Estimated by a model fitted to DFT

ML-DFT-HSE06 run on CuAu-I ordered InGaAs2 [P-4m2], vacancy of Ga next to interstitial vanadium (V, which isn't a vacancy), an ordered alloy finished: binding energy (positive if they attract) (v_Ga(-2) + vanadium_i(+2) → v_Ga–vanadium_i(0)) = 3.13 eV
ML-estimated DFT-HSE06 run on ZB GaAs, Ge substituting for Ga adjacent to Se substituting for As (remark: shallow levels aren't counted) finished: transition level above valence band (+2/0) = 1.04 eV
estimated DFT-HSE06 run on m-HfO2, La substituting for Hf adjacent to Se substituting for O (remark: shallow levels aren't counted) finished: transition level above valence band (+7/+5) = 0.28 eV
estimated DFT-HSE06 run on alpha-Al2O3, C substituting for O adjacent to Cd substituting for Al (remark: shallow levels aren't counted) finished: transition level above valence band (+1/-1) = 3.47 eV